# Values estimated by a neural network for known or invented materials (not simulated directly)

We ran ML-r²SCAN on LaIr5 (P6/mmm) and found that its plasma frequency is 5.00 eV.

When Tl3Bi3PuS8 (R-3m) is calculated with ML-r2SCAN+rVV10, the hole mass is 0.63 m_e.

When MgIn6Sb4Se4 (F-43m) is calculated with ML-r2SCAN+rVV10, the shear modulus is 18.0 GPa.

When Ba4Ga3Si (Pmm2) is calculated with ML-r²SCAN, the plasma frequency is 1.81 eV.

We ran ML-r2SCAN+rVV10 with HSE06 band edges on NaCl-type NaI(110) grown on orthorhombic MgB7(001) and found that its valence offset (film less substrate) is -1.62 eV.

When t-ZrO2(101) with a hexagonal NbB2(11-20) overlayer is calculated with ML-r2SCAN+rVV10 with HSE06 band edges (remark: this method failed a lab check), the electron barrier is 1.86 eV.

We ran ML-r2SCAN on a learned potential's paths on Ac migration by the vacancy mechanism in Ac3Si2 (P4/mbm) (path: the easiest) and found that its migration barrier is 0.79 eV.

When amorphous Te23Ga11S66 is calculated with ML-HSE (remark: a learned potential made the glass), the estimated gap without tail states is 1.68 eV.

When cation-ordered wurtzite Zn3WN4 is calculated with ML-HSE, the estimated band gap is 3.85 eV.

We ran an ML model of a learned potential on amorphous Sb23Te36Se41 and found that its density is 5.44 g/cm³.

We ran ML-r2SCAN+U on GdBiTi2O7 (P21) (remark: without LO-TO splitting) and found that its highest zone-center phonon frequency is 814 cm-1.

When the (100) surface of Ba2InUS6 (P21/c) (from the bulk band edges) is calculated with ML-HSE, the ionization energy is 6.28 eV.

We ran ML-r2SCAN+rVV10 on YPSe2S2 (P-1) and found that its shear modulus is 11.8 GPa.

When a CoSb/HfO2 gate stack is calculated with ML-r²SCAN (remark: a learned potential made the glass), the unrelaxed work of separation is 0.18 J/m².

We ran ML-r2SCAN+rVV10 on a (021)-oriented surface of Ca4AsCl5 (Cmmm) and found that its ionization energy is 4.44 eV.

When a ZrPt3/O-terminated diamond(001) Schottky junction is calculated with ML-r2SCAN with HSE06 band edges (remark: this method failed a lab check), the electron barrier is 3.39 eV.

We ran ML-r2SCAN+U on CaMg4Zn3Ag8F24 (P21/c) and found that its mean electron effective mass is 0.51 m_e.

We ran ML-r2SCAN+rVV10 on Na2ZrCl6 (R-3) and found that its mean electron effective mass is 5.6 m_e.

We ran ML-r2SCANh on Ca3SnO (Pm-3m) and found that its estimated band gap is 0.45 eV.

We ran ML-r2SCAN+U on Sr16Ni15RhO48 (Cm) (remark: without LO-TO splitting) and found that its highest zone-center phonon frequency is 730 cm-1.

When AcCoBi2 (P4/nmm) is calculated with ML-GGA-PBEsol, the formation energy is -0.45 eV/atom.

We ran ML-r2SCAN+rVV10 on the Sb(0001)–single-layer PdSe2 interface and found that its unrelaxed work of separation is 0.32 J/m².

We ran ML-r2SCAN+rVV10 on the baddeleyite-type HfO2(111)/Tl(0001) interface (remark: this method failed a lab check) and found that its work of separation is 0.47 J/m².

When a (111)-oriented surface of Mg7ZnF16 (Fm-3m) is calculated with ML-r²SCAN, the surface energy is 0.73 J/m2.

We ran ML-r²SCAN on AuCu on CdTe(001) and found that its interface energy is 0.73 J/m².

When a (001)-oriented surface of Pb15RhO32 (I4) is calculated with ML-r²SCAN, the surface energy is 0.83 J/m2.

We ran ML-r2SCAN+rVV10 on Si0.66Y0.34O0.84N0.66 glass (remark: a learned potential made the glass) and found that its density is 3.73 g/cm³.

When a (112)-oriented surface of FeLi (I41/amd) is calculated with ML-r²SCAN, the surface energy is 1.01 J/m2.

We ran ML-r2SCAN+rVV10 on anti-K2NiF4-type Ca4P2O(101) deposited on hexagonal Al5C3N(0001) (remark: this method failed a lab check) and found that its work of separation is 0.85 J/m².

We ran ML-r2SCAN+rVV10 on a (11-22)-oriented surface of K3GaH6PtS8 (P312) and found that its surface energy is 0.29 J/m2.

When the Ti(10-11)–single-layer phosphorene interface is calculated with ML-r2SCAN+rVV10 with HSE06 band edges (remark: this method failed a lab check), the electron barrier is 0.94 eV.

When a neutral Cu vacancy in Pa3CuAu6Si4 (Imm2) (Cu-rich) is calculated with ML-r²SCAN, the formation energy is 0.83 eV.